| formula | symmetry | case | method | activation barrier for hopping [eV] |
|---|---|---|---|---|
| Ba3SrTi4O12 | I4mm | Ba migration by the vacancy mechanism, charge: 2, path: the easiest | ML-r²SCAN on a learned potential's paths | 4.52 |
| C44H32 | P-1 | H migration by the vacancy mechanism, path: the easiest | ML-HSE06 on a learned potential's paths | 0.74 |